Estimated by a model fitted to DFT

At the ML-predicted HSE level, a C dopant on a Si site neighboring a C dopant on a Ge site in zinc-blende Si0.5Ge0.5 in F-43m, cubic (alloy in an ordered configuration) shows a binding energy of the complex (C(Ge)[0] + C(Si)[0] ⇌ (C(Ge)–C(Si))[0], energy released on pairing) of -0.69 eV.
According to ML-predicted HSE, a W dopant on a Zn site neighboring a Cl dopant on a Te site in TeZn has a binding energy of the complex (Cl(Te)[1+] + W(Zn)[2+] ⇌ (Cl(Te)–W(Zn))[3+], energy released on pairing) of -0.39 eV.
At the ML-predicted HSE level, an O dopant on a P site neighboring a Ga dopant on an In site in InP shows a binding energy of the complex (Ga(In)[0] + O(P)[1+] ⇌ (Ga(In)–O(P))[1+], energy released on pairing) of 0.2 eV.
At the ML-predicted r²SCAN level, interstitial F diffusion in zinc-blende SZn in F-43m, cubic (singly positive) shows a migration barrier of 1.43 eV.
At the ML-predicted r²SCAN level, interstitial O diffusion in AsGa (net charge 0) shows a migration barrier of 1.91 eV.
According to ML-HSE, interstitial Co neighboring a Sc dopant on a Zr site in m-O2Zr (remark: shallow levels aren't counted) has a (2+/1+) double donor level above the valence band of 1.48 eV.
At the ML-HSE level, a Mn dopant on a Hf site neighboring a Mg dopant on a Hf site in monoclinic HfO2 in P21/c, monoclinic shows a binding energy of the complex (Fermi level at the host's own trapped hole's level, energy released on pairing) of -0.3 eV.
According to ML-predicted r²SCAN, interstitial Hf diffusion in orthorhombic F3Y in Pnma, orthorhombic (doubly positive) has a migration barrier of 1.59 eV.
At the surrogate HSE level, a Te dopant on an O site neighboring a Mg dopant on a Zr site in O4SiZr in I41/amd, tetragonal (remark: shallow levels aren't counted) shows a (0/1−) acceptor level above the valence band of 2.58 eV.
According to estimated HSE, interstitial Li neighboring a Te dopant on an O site in cuprite Cu2O has a binding energy of the complex (E_F = E_v + E_g/2, energy released on pairing) of 0.34 eV.
At the ML-HSE level, F on Si's site next to O on C's site in 4H-SiC in P63mc shows a binding energy of the complex (neutral pair from neutral constituents, energy released on pairing) of 4.33 eV.
At the ML-HSE level, interstitial H neighboring a Fe dopant on a Zr site in ordered Hf0.5Zr0.5O2 in Pc, monoclinic (alloy in an ordered configuration) shows a binding energy of the complex (Fe(Zr)[3−] + H(i)[1−] ⇌ (Fe(Zr)–H(i))[4−], energy released on pairing) of -0.02 eV.
At the ML-estimated HSE level, Ag on Al's site next to F on O's site in alpha-Al2O3 in R-3c shows a binding energy of the complex (Ag(Al)[1−] + F(O)[1+] ⇌ (Ag(Al)–F(O))[0], energy released on pairing) of 1.12 eV.
According to surrogate HSE, a Na dopant on an Al site neighboring an In dopant on an Al site in AlN (remark: shallow levels aren't counted) has a (0/1−) acceptor level above the valence band of 1.23 eV.
At the surrogate HSE level, an Y dopant on an In site neighboring a Sb dopant on an In site in GaInO4Zn in P2/m, monoclinic (alloy in an ordered configuration) shows a binding energy of the complex (Sb(In)[2+] + Y(In)[0] ⇌ (Sb(In)–Y(In))[2+], energy released on pairing) of 0.08 eV.
According to surrogate r²SCAN, interstitial F diffusion in tetragonal O3SrTi in I4/mcm, tetragonal (singly positive) has a migration barrier of 1.7 eV.
At the estimated HSE level, interstitial vanadium neighboring a substitutional B dopant in Si shows a binding energy of the complex (p-type limit, E_F = E_v, energy released on pairing) of 0.96 eV.
At the surrogate r²SCAN level, migration of the Cd(Ag)–v(Ag) pair in Ag shows a migration barrier of 0.69 eV.
At the surrogate HSE level, interstitial F neighboring a Sn dopant on a Ga site in monoclinic Ga2O3 shows a binding energy of the complex (E_F = E_v + E_g/2, energy released on pairing) of 0.63 eV.
At the ML-predicted HSE level, interstitial Cl neighboring a B dopant on a La site in A-type La2O3 shows a binding energy of the complex (neutral pair from neutral constituents, energy released on pairing) of 1.12 eV.
At the ML-predicted HSE level, a Ta dopant on an In site neighboring a Ga dopant on an O site in c-In2O3 shows a binding energy of the complex (n-type limit, E_F = E_c, energy released on pairing) of 1.46 eV.
According to ML-estimated HSE, a Nb dopant on a Ga site neighboring a Ge dopant on a Ga site in GaP has a binding energy of the complex (Ge(Ga)[1+] + Nb(Ga)[2+] ⇌ (Ge(Ga)–Nb(Ga))[3+], energy released on pairing) of -0.65 eV.
At the ML-estimated HSE level, Y migration by the vacancy mechanism in CaF2 in Fm-3m (fluorite-type, on Ca's site, paired with a vacancy of Ca, charge -1) shows a migration barrier of 2.77 eV.
According to ML-HSE, a Sn dopant on a Si site neighboring a P dopant on a Hf site in hafnon (HfO4Si) has a binding energy of the complex (P(Hf)[1+] + Sn(Si)[0] ⇌ (P(Hf)–Sn(Si))[1+], energy released on pairing) of 0.61 eV.
According to surrogate HSE, interstitial Na neighboring a Li dopant on a Sn site in alpha-OSn has a binding energy of the complex (neutral pair from neutral constituents, energy released on pairing) of 1.11 eV.
At the ML-estimated r²SCAN level, interstitial Hf diffusion in orthorhombic N2OSi2 in Cmc21, orthorhombic (net charge +4) shows a migration barrier of 1.45 eV.
According to ML-HSE, interstitial C neighboring a Ga dopant on an O site in α-quartz O2Si in P3221, trigonal has a binding energy of the complex (p-type limit, E_F = E_v, energy released on pairing) of -1.36 eV.
At the ML-estimated HSE level, interstitial Pt diffusion in zinc-blende AsB in F-43m, cubic (net charge 0) shows a migration barrier of 1.3 eV.
According to ML-predicted HSE, Al on As's site next to interstitial N in zinc-blende AlAs in F-43m (remark: shallow levels aren't counted) has a (2+/1+) double donor level above the valence band of 0.02 eV.
At the estimated HSE level, a native N interstitial neighboring an Y dopant on a Ga site in GaN (remark: shallow levels aren't counted) shows a (3+/2+) triple donor level above the valence band of 0.09 eV.
At the surrogate HSE level, a missing Cd atom neighboring an Y dopant on a Cd site in CdTe shows a binding energy of the complex (Y(Cd)[1+] + v(Cd)[2−] ⇌ (Y(Cd)–v(Cd))[1−], energy released on pairing) of 0.68 eV.
At the ML-predicted HSE level, interstitial vanadium neighboring a missing O atom in anatase O2Ti in I41/amd, tetragonal (remark: shallow levels aren't counted) shows a (2+/1+) double donor level above the valence band of 3.65 eV.